Estimates for ideal, clean interfaces

film of Re(0001) on ReB2(10−10); surrogate r2SCAN+rVV10 (remark: this method has passed no lab check, and failed one on pairs that react); work of separation: 5.24 J/m²
bcc W(110) deposited on LiTl(111); surrogate r2SCAN+rVV10; work of separation: 2.42 J/m²
BP(110) deposited on PbTe(100); surrogate r2SCAN+rVV10; work of separation: 0.85 J/m²
PdAs2(110) deposited on YRh2(110); surrogate r2SCAN+rVV10; work of separation: 3 J/m²
Ti3SiC2(10-12) deposited on PtSi(100); surrogate r2SCAN+rVV10; work of separation: 2.78 J/m²
NaBr(100) deposited on Ba5Nb4O15(0001); surrogate r2SCAN+rVV10; work of separation: 0.39 J/m²
Fd-3m ZnCr2O4(100) on P4/nmm AgLaOS(001); surrogate r2SCAN+rVV10; work of separation: 1.66 J/m²
I4/mcm Mo5Si3(110) on Pbcn V2C(010); surrogate r2SCAN+rVV10; work of separation: 5 J/m²
HoN(100) deposited on RbI(110); surrogate r2SCAN+rVV10; work of separation: 0.27 J/m²
Mo2B(211) deposited on Cs2O(0001); surrogate r2SCAN+rVV10 (remark: this method failed a lab check: work of separation); work of separation: 0.63 J/m²
Pm-3m VTc(110) on I41/amd Sn(110); surrogate r2SCAN+rVV10; work of separation: 3.13 J/m²
Ti3InN(100) deposited on VN(100); surrogate r2SCAN+rVV10; work of separation: 4.68 J/m²